ML-r²SCAN gives UFe2V2 intermetallic [I4/mmm] an interband imaginary permittivity ε″ at 0.75 eV of 56.
ML-r²SCAN gives S2Sr3Ag2 [Cmmm] an interband imaginary permittivity ε″ at 0.75 eV of 5.8.
ML-r²SCAN predicts that ErOs2B2 (erbium osmium boride) [Fddd] has an interband imaginary permittivity ε″ at 0.75 eV of 25.8.
ML-r²SCAN predicts that Sc3CP2 [C2/m] has an interband imaginary permittivity ε″ at 0.75 eV of 18.6.
ML-r²SCAN predicts that NbVPt2 [Amm2] has an interband imaginary permittivity ε″ at 0.75 eV of 47.7.
ML-r²SCAN gives Zr4SnC2S [P4/mmm] an interband imaginary permittivity ε″ at 0.75 eV of 39.0.
ML-r²SCAN gives Mg2Ti6Zn3Co5 intermetallic [R3m] an interband imaginary permittivity ε″ at 0.75 eV of 39.1.
ML-r²SCAN gives BaCa2Ga3Ge3N6 [Fdd2] an interband imaginary permittivity ε″ at 0.75 eV of 4.66.
ML-r²SCAN gives Zr6CO2 [Pnnm] an interband imaginary permittivity ε″ at 0.75 eV of 36.1.
ML-r²SCAN gives MgCd5Ga2 [P4/mmm] an interband imaginary permittivity ε″ at 0.75 eV of 71.
ML-r²SCAN predicts that LaRhIn2Si (lanthanum rhodium indium silicide) [Imm2] has an interband imaginary permittivity ε″ at 0.75 eV of 30.3.
ML-r²SCAN predicts that Hf4Zr3Ti9Pd48 [I212121] has an interband imaginary permittivity ε″ at 0.75 eV of 22.4.